Machine-learning estimates for known or invented materials (not simulated directly)

Task: estimate the ML-DFT-r2SCAN result for amorphous niobium silicon titanium germanium oxide (Si/(Nb+Si+Ti+Ge) = 0.24, Ti/(Nb+Si+Ti+Ge) = 0.11, Ge/(Nb+Si+Ti+Ge) = 0.07) (remark: a learned potential made the glass).
Answer: static relative permittivity ε<sub>r</sub> 15

Q: What does ML-DFT-r2SCAN give for amorphous Zn-H (42 at.% H, balance Zn, 2.067 g/cm3) (remark: a learned potential made the glass)?
A: The static relative permittivity ε<sub>r</sub> is 15.

Q: What does ML-DFT-r2SCAN give for amorphous As10S43Se47 (remark: a learned potential made the glass)?
A: The static relative permittivity ε<sub>r</sub> is 6.8.

Task: estimate the ML-DFT-r2SCAN result for amorphous As22Zn9Te69 (remark: a learned potential made the glass).
Answer: static relative permittivity ε<sub>r</sub> 28

Task: estimate the ML-DFT-r2SCAN result for amorphous Zr50Ta50 oxide (remark: a learned potential made the glass).
Answer: static relative permittivity ε<sub>r</sub> 21

Task: estimate the ML-DFT-r2SCAN result for amorphous germanium tantalum lanthanum oxide (Ta/(Ge+Ta+La) = 0.33, La/(Ge+Ta+La) = 0.19) (remark: a learned potential made the glass).
Answer: static relative permittivity ε<sub>r</sub> 13

Task: estimate the ML-DFT-r2SCAN result for amorphous tin silicon gallium oxide (Si/(Sn+Si+Ga) = 0.42, Ga/(Sn+Si+Ga) = 0.12) (remark: a learned potential made the glass).
Answer: static relative permittivity ε<sub>r</sub> 9

Task: estimate the ML-DFT-r2SCAN result for amorphous Si<sub>0.592</sub>N<sub>0.408</sub>:H (29 at.% H, 1.985 g/cm3) (remark: a learned potential made the glass).
Answer: static relative permittivity ε<sub>r</sub> 6.9

Q: What does ML-DFT-r2SCAN give for amorphous gallium tin zirconium indium oxide (Ga<sub>0.88</sub>Sn<sub>0.06</sub>Zr<sub>0.03</sub>In<sub>0.03</sub>O<sub>1.545</sub>) (remark: a learned potential made the glass)?
A: The static relative permittivity ε<sub>r</sub> is 12.

Q: What does ML-DFT-r2SCAN give for amorphous tantalum lanthanum titanium oxide (La/(Ta+La+Ti) = 0.33, Ti/(Ta+La+Ti) = 0.04) (remark: a learned potential made the glass)?
A: The static relative permittivity ε<sub>r</sub> is 20.

Task: estimate the ML-DFT-r2SCAN result for amorphous lutetium titanium bismuth barium oxide (Ti/(Lu+Ti+Bi+Ba) = 0.3, Bi/(Lu+Ti+Bi+Ba) = 0.2, Ba/(Lu+Ti+Bi+Ba) = 0.16) (remark: a learned potential made the glass).
Answer: static relative permittivity ε<sub>r</sub> 18

Task: estimate the ML-DFT-r2SCAN result for amorphous zirconium potassium hafnium oxide (K/(Zr+K+Hf) = 0.38, Hf/(Zr+K+Hf) = 0.14) (remark: a learned potential made the glass).
Answer: static relative permittivity ε<sub>r</sub> 16

Task: estimate the ML-DFT-r2SCAN result for amorphous gallium aluminum tin oxide (Al/(Ga+Al+Sn) = 0.28, Sn/(Ga+Al+Sn) = 0.06) (remark: a learned potential made the glass).
Answer: static relative permittivity ε<sub>r</sub> 11

Task: estimate the ML-DFT-r2SCAN result for amorphous Mo46Al40P14 oxide (remark: a learned potential made the glass).
Answer: static relative permittivity ε<sub>r</sub> 8

Q: What does ML-DFT-r2SCAN give for amorphous Te-Ga-Ge (38 at.% Ga and 20 at.% Ge, balance Te) (remark: a learned potential made the glass)?
A: The static relative permittivity ε<sub>r</sub> is 18.

Task: estimate the ML-DFT-r2SCAN result for amorphous La64Hf31Si5 oxide (remark: a learned potential made the glass).
Answer: static relative permittivity ε<sub>r</sub> 23